Estimated by a model fitted to DFT

Ti3InN(111) (Pm-3m) on MoS2(0001) (P6_3/mmc) / estimated r2SCAN+rVV10 (remark: this method failed a lab check: work of separation) / work of interfacial separation: 1.39 J/m^2